Approximate values from a learned model for materials that may not exist (not first-principles results).

ML-r2SCAN predicts that a CoAl/AlN(10-10) Schottky junction has an interfacial energy of 2.44 J/m^2.

ML-r2SCAN gives an Y/InAlP2(110) Schottky junction an interfacial energy of -3.15 J/m^2.

ML-r2SCAN predicts that a Ti2Pd3/AlAs(110) Schottky junction has an interfacial energy of 0.54 J/m^2.

ML-r2SCAN predicts that a ZrPd3/3C-SiC(110) Schottky junction has an interfacial energy of 2.14 J/m^2.

ML-r2SCAN predicts that an AuSn/InAlP2(110) Schottky junction has an interfacial energy of 0.64 J/m^2.

ML-r2SCAN gives an Yb3Si5/SiGe(100) Schottky junction an interfacial energy of 0.80 J/m^2.

ML-r2SCAN gives a CaAg/Si(110) Schottky junction, with Au segregated at the interface an interfacial energy of 0.00 J/m^2.

ML-r2SCAN gives a Ti2AlN/Ge(110) Schottky junction an interfacial energy of -0.42 J/m^2.

ML-r2SCAN gives a CuGa2/BP(001) Schottky junction an interfacial energy of 0.97 J/m^2.

ML-r2SCAN gives a Ni3Si/6H-SiC(000-1) Schottky junction an interfacial energy of 1.54 J/m^2.

ML-r2SCAN gives a Gd3Si5/AlGaAs2(110) Schottky junction an interfacial energy of -0.06 J/m^2.

ML-r2SCAN gives Cr3Ga on ZnO(10-10) an interfacial energy of 1.77 J/m^2.

ML-r2SCAN gives a ZrNi2Ga/Si(100) Schottky junction, with P segregated at the interface an interfacial energy of 0.14 J/m^2.

ML-r2SCAN predicts that RhPb2 on Si(111), with segregated As has an interfacial energy of 0.01 J/m^2.

ML-r2SCAN gives a BaSi/AlP(001) Schottky junction an interfacial energy of 0.00 J/m^2.

ML-r2SCAN predicts that a BeCu/AlAs(001) Schottky junction has an interfacial energy of 1.45 J/m^2.

ML-r2SCAN predicts that a Nb/SiGe(110) Schottky junction has an interfacial energy of 0.08 J/m^2.

ML-r2SCAN gives a Ni4B3/Ge(100) Schottky junction an interfacial energy of 1.08 J/m^2.

ML-r2SCAN predicts that a ScAu/ZnTe(001) Schottky junction has an interfacial energy of 0.04 J/m^2.

ML-r2SCAN gives Ti4P3 on In2AsP(001) an interfacial energy of 0.68 J/m^2.

ML-r2SCAN gives an ErAs/β-Ga2O3(001) Schottky junction an interfacial energy of -1.58 J/m^2.

ML-r2SCAN predicts that NbTe2 on β-Ga2O3(-201) has an interfacial energy of 0.75 J/m^2.

ML-r2SCAN gives a Zr2Ag/6H-SiC(000-1) Schottky junction an interfacial energy of 0.97 J/m^2.

ML-r2SCAN gives a RhIn/Si(110) Schottky junction an interfacial energy of -0.14 J/m^2.

ML-r2SCAN gives an YS/GaSb(100) Schottky junction an interfacial energy of 0.22 J/m^2.

ML-r2SCAN predicts that LaSe on Ge(110) has an interfacial energy of 0.64 J/m^2.

ML-r2SCAN gives an YGe/AlGaN2(0001) Schottky junction an interfacial energy of 0.97 J/m^2.

ML-r2SCAN predicts that an YCu2/Si(100) Schottky junction has an interfacial energy of -0.35 J/m^2.

ML-r2SCAN gives a HfNi2Si2/InGaP2(110) Schottky junction an interfacial energy of 0.96 J/m^2.

ML-r2SCAN gives a Nb5Si3/BAs(110) Schottky junction an interfacial energy of 1.53 J/m^2.

ML-r2SCAN predicts that a RhIn/diamond(111) Schottky junction has an interfacial energy of 3.91 J/m^2.

ML-r2SCAN gives a Ti3AlC2/H-terminated diamond(110) Schottky junction an interfacial energy of 0.03 J/m^2.